Estimated by a model fitted to DFT

[ML-estimated r2SCAN+rVV10] Im-3m Na(110) on P-3m1 PdTe2(0001): separation work = 1.22 J m-2
[ML-estimated r2SCAN+rVV10] platinum silicide (011)/nickel(001) interface (remark: this method has passed no lab check, and failed one on pairs that react): ideal work of separation (W_sep) = 3.66 J m-2
[ML-estimated r2SCAN+rVV10] I4/mmm In(001) on P63/mcm Y5Ge3(10-10): separation work = 2.04 J m-2
[ML-estimated r2SCAN+rVV10] cubic YMg(110)/tetragonal barium titanate (100) (remark: this method failed a lab check: work of separation): separation work = 2.37 J m-2
[ML-estimated r2SCAN+rVV10] trigonal Co₂AlSi₂(112̄0)/cubic iron(110): separation work = 4.12 J m-2
[ML-estimated r2SCAN+rVV10] P21/c Co2Al9(001) on Fm-3m LaSe(100): separation work = 1.69 J m-2
[ML-estimated r2SCAN+rVV10] Ir(111) on V-ended V3Si(111) (A15 structure) (remark: this method has passed no lab check, and failed one on pairs that react): ideal work of separation (W_sep) = 5.44 J m-2
[ML-estimated r2SCAN+rVV10] orthorhombic Pd₃S(110)/tetragonal V₃B₂(100): separation work = 4.65 J m-2
[ML-estimated r2SCAN+rVV10] tetragonal titanium diantimonide (101)/face-centered cubic silver(100): separation work = 1.6 J m-2
[ML-estimated r2SCAN+rVV10] potassium magnesium fluoride (110)/rhodium(111) interface (remark: this method failed a lab check: a work of adhesion's change between two substrates): ideal work of separation (W_sep) = 0.54 J m-2
[ML-estimated r2SCAN+rVV10] tetragonal tungsten disilicide (001)/monoclinic lutetium niobate (010) (remark: this method failed a lab check: work of separation): separation work = 1.18 J m-2
[ML-estimated r2SCAN+rVV10] hexagonal tungsten mononitride (0001)/rhombohedral aluminum fluoride (112̄0) (remark: this method failed a lab check: work of separation): separation work = 0.9 J m-2
[ML-estimated r2SCAN+rVV10] cubic scandium trialuminide (111)/Cu3Au-type HfIr₃(110): separation work = 4.98 J m-2
[ML-estimated r2SCAN+rVV10] tetragonal BaNb₄O₆(001)/orthorhombic ruthenium diantimonide (101) (remark: this method failed a lab check: work of separation): separation work = 1.08 J m-2
[ML-estimated r2SCAN+rVV10] hexagonal magnesium(101̄0)/orthorhombic AlGaN₂(100) [wurtzite (11-20)] (remark: this method failed a lab check: work of separation): separation work = 1.77 J m-2
[ML-estimated r2SCAN+rVV10] I4/mcm Zr2Si(101) on P6/mmm YB2(10-10): separation work = 4.4 J m-2